Typical value at room temperature, ML-estimated second-order elastic constant C44 of Co₀.₁₉Sb₀.₈₁O₂: 140 GPa